ML estimates for real and hypothetical materials (not first-principles results)

Q: What does ML-DFT (r2SCAN) give for the (001) surface of SrSc2Mn (P4/nmm)?
A: The work function is 2.64 eV.

Task: estimate the ML-r2SCAN+rVV10 result for the Hf-terminated SrHfO3 (101)–RuAl (110) interface (remark: this method failed a lab check).
Answer: work of separation 1.62 J/m²

Task: estimate the ML-DFT (r2SCAN) result for the Mo2S3/Si (110) contact.
Answer: interface energy 0.70 J/m²

Q: What does ML-HSE06+SOC give for Si0.1875Ge0.75Sn0.0625/Si0.03125Ge0.96875 on Si(001) (remark: this method failed a lab check)?
A: The hole barrier from the first layer into the second is -0.02 eV.

Task: estimate the ML-r2SCAN+U result for Sr2ZnRhO6 (C2/m) (at 300 kelvin).
Answer: isotopically pure lattice thermal conductivity 2.26 W/(m K)

Task: estimate the ML-hybrid DFT (HSE06) result for the point defect C(O) in HfMo2O8 (C2/c) (remark: further charges may be stable).
Answer: transition level above valence band (+1/0) 3.36 eV

Task: estimate the ML-DFT (r2SCAN) result for the (112) surface of Y3Rh7Ge4 (C2/m).
Answer: work function 4.08 eV

Q: What does ML-DFT (r2SCAN) give for ScRhGe2 (Immm) (remark: without LO-TO splitting)?
A: The top optical phonon is 291 cm-1.

Q: What does ML-DD-RSH-CAM give for the point defect Si(N) in YN (Fm-3m) (remark: further charges may be stable)?
A: The transition level above valence band (+1/0) is 0.74 eV.

Task: estimate the ML-r2SCAN+rVV10 result for Ge5As2Se4S2 (Pc).
Answer: mean lattice thermal conductivity with one isotope of each element at 300 K by the Boltzmann equation in r2SCAN 2.69 W/(m K)

Q: What does ML-r2SCAN with HSE06 band edges give for Sn on In's site in InPO4 (Cmcm) (remark: further charges may be stable)?
A: The transition level above valence band (+1/0) is 3.73 eV.

Q: What does ML-r2SCAN+rVV10 with HSE06 band edges give for Nb on W's site in WTe2 (P63/mmc) (in the growth that favours it most) (remark: further charges may be stable)?
A: The formation energy with Fermi level in mid gap is -0.15 eV.